# Surrogate-model predictions for possibly hypothetical materials (not simulated directly)

Q: What does ML-r²SCAN give for monoclinic CdRh2GeO6 in P2_1/c?
A: The formation energy with spin-orbit coupling is -1.26 eV/atom.

Task: estimate the ML-r2SCAN shifted to the HSE06 gap result for orthorhombic In2MnIO8 in Cmmm.
Answer: refractive index at 589 nm 2.09

Task: estimate the ML-r²SCAN result for trigonal AuIr2Sr6 in P-31m.
Answer: permittivity at 633 nm (ε2) 11.2

Task: estimate the ML-r²SCAN result for LaScGeO5 in C2/c.
Answer: cohesive energy 6.39 eV/atom

Q: What does ML-r²SCAN give for ScTi4Fe5 in P4/mmm?
A: The hydrostatic bulk modulus is 187 GPa.

Q: What does ML-r²SCAN give for tetragonal GaMn6Ca2Si9 in P4mm?
A: The colour CIELAB (L*) is 74.8.

Q: What does ML-r²SCAN give for tetragonal SnTiSc2B in P4/mmm?
A: The reflectance (dip in reflectance) is 45.0 %.

Q: What does ML-r²SCAN give for B3Ga5 in Cmmm?
A: The interband ε2 (1.25 eV) is 35.2.